compound; space group; system; method; remark; result
TeO5S; Pnma, #62; -; ML-r²SCAN+rVV10, with HSE06's ε∞; -; static dielectric constant κ 17.1
GaRaF6; C2/m, #12; neutral V_Ra center, Ra-rich regime; ML-r²SCAN+U; -; energy of formation 13.99 eV
BiCaS2F; Pca2_1, #29; -; ML-r2SCAN; -; electronic contribution to the dielectric constant from r2SCAN 8.4
body-centered tetragonal indium; -; isolated Ag impurity; ML-r2SCAN; -; heat of solution with respect to the pure elemental solute 0.30 eV
Hf(0001) on HfSiO4(101) (zircon structure); -; -; ML-r²SCAN+rVV10 with HSE06 band edges; -; electron barrier height 2.57 eV
monoclinic Ga2O3(100) with a cubic ScN(100) overlayer; -; -; ML-r²SCAN+rVV10 with HSE06 band edges; -; hole barrier from ScN into Ga2O3 3.10 eV
orthorhombic SrSn(001)/tetragonal ZnSiAs2(110) stack; -; -; ML-r²SCAN+rVV10; this method failed a lab check; W_sep 1.02 J m⁻²
CaAl9ZrO15(BO3); P63/m; Ga on Zr's site, in the growth that favours it most; ML-r²SCAN with HSE06 band edges; further charges may be stable; midgap formation energy -0.36 eV